Values estimated by a neural network for known or invented materials (not calculations)

ML-r²SCAN+rVV10 with HSE06 band edges gives low-BaSi2O5 (100) covered by hexagonal AuSn (10-11) (remark: this method failed a lab check) a ΦBn of 3.15 eV. ML-r²SCAN+rVV10 gives the NbS2–1L-MoS2 interface an unrelaxed work of adhesion of 0.32 J/m^2.